According to ML-DFT-r2SCAN, the (001) surface of Sr6ZnGa in I4/mmm has an E_vac − EF of 2.76 eV.
According to ML-DFT-r2SCAN, a (101)-oriented tetragonal Ca2NiIrN2 surface in P4_2/mnm has an E_vac − EF of 2.82 eV.
According to ML-DFT-r2SCAN, a (100)-oriented tetragonal Ho3Ga2Ge4Ir6 surface in P4/nmm has an E_vac − EF of 4.29 eV.
At the ML-r²SCAN+rVV10 level, a (10-14)-oriented rhombohedral SrHfAs2 surface in R-3m shows an E_vac − EF of 3.76 eV.